Estimates, from a fitted model

# ML-estimated highest phonon frequency [cm⁻¹]; ML-estimated volume per atom [Å³ per atom]
Cl1 Er1 S1: 317, 26
F4 O1 Rb1 V1: 1039, 15.8
Ag2 As1 O4 Rb1: 793, 16.1
Cs2 H9 Re1: 1973, 15.6
Rb1 Zn1: 149, 43
Y6SeO12: 742, 13.2
Fe2SrSb2: 228, 23
I4 Pt1 Rb2: 182, 45
Fe5 Ho3 S12 [#230]: 386, 19.2
TlO2 [I4/mmm]: 619, 13.2
Ho4 Mn7 O21 Zn1: 711, 10.8
NaGaSe2: 262, 24
B5 O10 Sm1 Sr1: 1459, 10.6
I6 K2 Se1: 191, 40
Cs0.06Rb0.94I: 81.1, 50
Ba2 Cr1 Ni1 O6: 776, 13.3